Approximate values: calculated results with some random noise added.

Checked the approximate HSE06 metastable transition level below conduction band (-2/-3) for a Ca_Hf-Y_Hf pair in baddeleyite-type hafnium oxide and got about 4.5 eV.
When substitutional Zn on Ge or Si sites at the Ge/Si(110) interface (at a coverage of 0.8 × 10¹⁴ atoms cm⁻²) is treated with approximate r2SCAN, the segregation energy (from the interior of Si) is about -0.91 eV.
System: the junction between GaAs and HgₓZn₁₋ₓS (x = 0.3125) on GaAs(110); functional: approximate HSE06 + SOC; hole barrier from the first layer into the second: 1.1 eV.
Going by approximate HSE06, the metastable transition level below conduction band (0/-1) for interstitial O next to interstitial O in HfZrO4 (Pc, an ordered alloy) should be 3.03 eV.
We consider a N_O-V_O pair in cubic yttrium oxide (remark: N_O–v_O(+5) may not be converged), for which the approximate r2SCAN binding energy (positive if they attract) (N_O(+3) + v_O(+2) → N_O–v_O(+5)) is about -1.27 eV.
The approximate r2SCAN number for the segregation energy (from the interior of Al0.5Ga0.5As) of the In-for-Al or In-for-Ga substitution at the heterointerface of Al₀.₅Ga₀.₅As on (001)-oriented GaAs (at a coverage of 0.78 × 10¹⁴ atoms cm⁻²) is about 0.0 eV.
The approximate r2SCAN (Ansatz, on VASP's structure, k points: 4) prediction for the segregation energy from the bulk of Ga for Si in plane 1 (site 3, with 1 Ti and 3 Si as neighbours) at a contact of amorphous Ti0.33Si0.67 on Si, sample 4 is about -1.02 eV.
The approximate r2SCAN functional places the binding energy (positive if they attract) (Al_Ti(-1) + Na_Sr(-1) → Al_Ti–Na_Sr(-2)) for an Al_Ti-Na_Sr pair in tetragonal strontium titanate (remark: sensitive to the host's soft mode; the perfect host can distort, which the reference lacks) at -0.17 eV.
The shift of the electron barrier that approximate HSE06 (VASP, unrelaxed) assigns to substitutional Ga on Si site 1 (1 Ge and 3 Si neighbors) in layer 5 of the a-Ti₀.₃₃(Si,Ge)0.67/Si₀.₅Ge₀.₅ interface (sample 4) is about 1.1 eV.
[approximate r2SCAN] The shift of the band offsets (GaAs less Ge) for the GaAs/Ge(001) interface containing O interstitials (at a coverage of 1.55 × 10¹⁴ atoms cm⁻²) (remark: a nearly equal site gives another shift) is about 0.07 eV.
Approximate HSE06 migration barrier (within the (0 0 1) plane) for Al-vacancy-assisted migration of Al-site Zn in aluminum nitride (AlN) (net charge -4) (remark: The guest and the vacancy have formal charges of one sign, so they may repel, and be kept together only by the definition): 2.51 eV.
Note on the Si (110)–VNi₂ interface (remark: this method failed its lab check): hole barrier with approximate r2SCAN with HSE06 band edges is 0.8 eV.
The approximate HSE06 + SOC result for the hole barrier from the first layer into the second of the junction between In₀.₅₆₂₅Ga₀.₄₃₇₅As₀.₅P₀.₅ and In₀.₄₃₇₅Ga₀.₅₆₂₅As₀.₅₆₂₅P₀.₄₃₇₅ on GaAs₀.₇₅Sb₀.₂₅(001) is 0.03 eV.
What does approximate r2SCAN give for the energy relative to the main interface site (in place of Si, in the third atomic layer of Si) of Sn in place of Ge or Si at the interface of Si0.5Ge0.5 on Si(111) (1.95×10¹⁴ per cm²) (remark: the alloy is an ordered stand-in)? about 0.03 eV.
At the approximate r2SCAN+rVV10 with HSE06 band edges level, the valence offset (film less substrate) for I4/mmm Bi2O2Se(101) on Imma Zn2SnO4(001) [spinel (100)] is about 1.1 eV.
The value we adopt for the approximate r2SCAN (VASP, relaxed, k points: 4, spin orbit: False) segregation energy from the bulk of In_Si at the a-Pt₀.₅₀Si₀.₅₀/Si contact (plane 4, site 4, 4 Si neighbours, sample 1) is about -0.22 eV.
Approximate HSE06 (VASP, unrelaxed) segregation energy from the bulk for Ga-doped a-Ti₀.₅₀Si₀.₅₀/Si contact sample 6 (dopant on Si site 3, layer 1, coordination: 4 Ti + 2 Si): -1.29 eV.
